These calculated values have been blurred a little, so none is exact.

We consider a fluorine–nitrogen defect pair (F_{O}–N_{O}) in rutile tin(IV) oxide, for which the approximate PBE0 association energy for F_{O}⁺ + N_{O}⁻ -> (F_{O}–N_{O})⁰ (isolated defects minus complex) is about 0.55 eV.
Note that the approximate DFT-HSE06 association energy for Se_{P}⁺ + Si_{In}⁺ -> (Se_{P}–Si_{In})²⁺ (isolated defects minus complex) for a selenium–silicon defect pair (Se_{P}–Si_{In}) in indium monophosphide is about -0.5 eV.
For an aluminum–aluminum defect pair (Al_{Hf}–Al_{Hf}) in hafnium zirconate (Pc, ordered mixed crystal), approximate DFT-HSE06 gives the association energy for EF at midgap (isolated defects minus complex) as -0.16 eV.
Within approximate DFT-HSE06, the association energy for EF at midgap (isolated defects minus complex) for a calcium–germanium defect pair (Ca_{Al}–Ge_{Al}) in corundum (aluminum(III) oxide) comes to 0.49 eV.
Using approximate DFT-HSE06, we find that the association energy for EF at midgap (isolated defects minus complex) for a zinc–silicon defect pair (Zn_{Si}–Si_{i}) in elemental silicon (remark: Zn_Si–Si_i(+1) has rearranged away from the named sites) is 3.78 eV.
